formula, symmetry, system, functional, result
Br2PtC2, P-3m1, -, ML-r2SCAN+rVV10, mean lattice thermal conductivity with one isotope of each element at 300 K by the Boltzmann equation in r2SCAN 15.1 W/(m K)
triclinic Ni2O3H3Br, "P1, triclinic", at a temperature of 300 K, ML-r2SCAN+U, isotopically pure lattice thermal conductivity 5.1 W/(m K)
monoclinic AlAg2KCs2Te4, "P2_1/c, monoclinic", temperature: 300, ML-r2SCAN+rVV10, mean lattice thermal conductivity with one isotope of each element at 300 K by the Boltzmann equation in r2SCAN 0.250 W/(m K)
CuHgZn2InS5, P1, at 300 K, ML-r²SCAN, isotopically pure lattice thermal conductivity 2.68 W/(m K)
cubic CrSi64 (chromium silicide), "P-43m, cubic", -, ML-r²SCAN, mean lattice thermal conductivity with one isotope of each element at 300 K by the Boltzmann equation in r2SCAN 37 W/(m K)
Cd4SeS3, P-43m, at 300 K, ML-r²SCAN, isotopically pure lattice thermal conductivity 8.6 W/(m K)
monoclinic PtGeS3, "C2/m, monoclinic", at a temperature of 300 K, ML-r2SCAN+rVV10, isotopically pure lattice thermal conductivity 20.7 W/(m K)
triclinic ZnSr2CuF8 (zinc strontium copper fluoride), "P-1, triclinic", at a temperature of 300 K, ML-r²SCAN, isotopically pure lattice thermal conductivity 1.72 W/(m K)
BaEu2O4, P21/c, -, ML-r²SCAN, mean lattice thermal conductivity with one isotope of each element at 300 K by the Boltzmann equation in r2SCAN 2.06 W/(m K)
BiScS3, R3c, -, ML-r²SCAN, mean lattice thermal conductivity with one isotope of each element at 300 K by the Boltzmann equation in r2SCAN 2.11 W/(m K)
rhombohedral BaCuO2 (barium copper oxide), "R-3m, rhombohedral", -, ML-r²SCAN, mean lattice thermal conductivity with one isotope of each element at 300 K by the Boltzmann equation in r2SCAN 5.3 W/(m K)
monoclinic CaLa2ZrO6 (calcium lanthanum zirconium oxide), "P2_1/c, monoclinic", at a temperature of 300 K, ML-r²SCAN, isotopically pure lattice thermal conductivity 2.40 W/(m K)